{"formula": "hexagonal ordered Sr0.5Ca0.5P", "sg": "P-62m", "case": "Ge_P", "xc": "ML-r2SCAN+rVV10 with HSE06 band edges", "remark": "further charges may be stable", "(-/0) CTL above the VBM [eV]": 0.53}
{"formula": "ZrRhSb", "sg": "F-43m", "case": "Pb on Sb's site", "xc": "ML-HSE06", "remark": "further charges may be stable", "(-/0) CTL above the VBM [eV]": 0.02}
{"formula": "triclinic Hf6MgNiO16", "sg": "P1", "case": "Hf_Ni", "xc": "ML-DD-RSH-CAM", "remark": "further charges may be stable", "(-/0) CTL above the VBM [eV]": 2.60}
{"formula": "cubic CdTe", "sg": "F-43m", "case": "N_Te", "xc": "ML-r2SCAN+rVV10 with HSE06 band edges", "remark": "further charges may be stable", "(-/0) CTL above the VBM [eV]": 0.06}
{"formula": "rhombohedral CdAlSbTe", "sg": "R3m", "case": "Li_Cd", "xc": "ML-HSE06", "remark": "further charges may be stable", "(-/0) CTL above the VBM [eV]": 0.06}
{"formula": "AgSb", "sg": "Pbca", "case": "Ag vacancy", "xc": "ML-r2SCAN with HSE06 band edges", "remark": "further charges may be stable", "(-/0) CTL above the VBM [eV]": 0.00}
{"formula": "orthorhombic LaSi2P6", "sg": "Cmc21", "case": "N_P", "xc": "ML-HSE06", "remark": "further charges may be stable", "(-/0) CTL above the VBM [eV]": 1.33}
{"formula": "rhombohedral Sr6ScAl(BO3)6", "sg": "R-3", "case": "Mg_Al", "xc": "ML-HSE06", "remark": "further charges may be stable", "(-/0) CTL above the VBM [eV]": 0.64}